Task: estimate the ML-HSE06 hybrid DFT result for an orthorhombic AlAc₃O₆(1 1 0) slab (space group #36) (from the bulk band edges).
Answer: E_vac − E_VBM 5.18 eV

Task: estimate the ML-HSE06 hybrid DFT result for a rhombohedral HgSrO₂(011̄5) slab (space group #166) (from the bulk band edges).
Answer: E_vac − E_VBM 5.85 eV

Q: What does ML-HSE06 hybrid DFT give for the (100) surface of Y4GeS8 (space group Pnma) (from the bulk band edges)?
A: The E_vac − E_VBM is 6.24 eV.

Task: estimate the ML-HSE06 hybrid DFT result for an orthorhombic NaCN(1 0 0) slab (space group #59) (from the bulk band edges).
Answer: E_vac − E_VBM 7.71 eV

Q: What does ML-r2SCAN+rVV10 give for an orthorhombic SnMg₁₄Te₁₆(1 1 0) slab (space group #44) (from the bulk band edges)?
A: The E_vac − E_VBM is 5.62 eV.

Q: What does ML-HSE06 hybrid DFT give for a triclinic BiTiSbO₆(0 1 0) slab (space group #2) (from the bulk band edges)?
A: The E_vac − E_VBM is 7.19 eV.

Q: What does ML-r2SCAN+U give for a monoclinic RhBi₂NdLa₂O₉(1 0 2̄) slab (space group #10) (from the bulk band edges) (remark: 4f levels left out)?
A: The E_vac − E_VBM is 4.20 eV.

Task: estimate the ML-r2SCAN meta-GGA result for a hexagonal SnC(202̄1) slab (space group #186) (from the bulk band edges).
Answer: E_vac − E_VBM 5.24 eV

Task: estimate the ML-HSE06 hybrid DFT result for a rhombohedral BaPd₂P₂O₈(011̄2) slab (space group #148) (from the bulk band edges).
Answer: E_vac − E_VBM 7.21 eV

Task: estimate the ML-r2SCAN meta-GGA result for a tetragonal PbZnAl₂La₂O₈(0 0 1) slab (space group #139) (from the bulk band edges).
Answer: E_vac − E_VBM 4.74 eV

Q: What does ML-HSE06 hybrid DFT give for the (100) surface of Ba3Si4As6 (space group P21/m) (from the bulk band edges)?
A: The E_vac − E_VBM is 3.73 eV.

Q: What does ML-r2SCAN meta-GGA give for an orthorhombic TaAl₂SbO₈(0 1 0) slab (space group #65) (from the bulk band edges)?
A: The E_vac − E_VBM is 7.75 eV.

Q: What does ML-r2SCAN meta-GGA give for a monoclinic MnBi₄S₇(3 1 1̄) slab (space group #12) (from the bulk band edges)?
A: The E_vac − E_VBM is 4.93 eV.

Q: What does ML-r2SCAN meta-GGA give for a tetragonal NbLiF₆(1 0 2) slab (space group #132) (from the bulk band edges)?
A: The E_vac − E_VBM is 10.89 eV.

Q: What does ML-HSE06 hybrid DFT give for the (11-1) surface of BaCoWO6 (space group C2) (from the bulk band edges)?
A: The E_vac − E_VBM is 7.40 eV.

Q: What does ML-HSE06 hybrid DFT give for the (100) surface of BaGa4Sb2O12 (space group I4/m) (from the bulk band edges)?
A: The E_vac − E_VBM is 8.35 eV.